compound	symmetry	theory	ω_p,max [eV]
BaCaAu5Sn2	P-3	ML-r2SCAN meta-GGA	4.32
Sc4Zr3Ag	P4/mmm, no. 123	ML-r2SCAN meta-GGA	3.28
Sr2Zn7	Cmcm, no. 63	ML-r2SCAN meta-GGA	4.04
ThPt2	P6_3/mmc, no. 194	ML-r2SCAN meta-GGA	2.94
Ti2PtIr2PdSb2	P-4m2	ML-r2SCAN meta-GGA	2.80
Se6CrTe2	P-62m	ML-r2SCAN+rVV10	1.86
LiBa2Zn16	R3m	ML-r2SCAN+rVV10	3.97
Ba2Mg3Ru2	C2/m, no. 12	ML-r2SCAN meta-GGA	2.86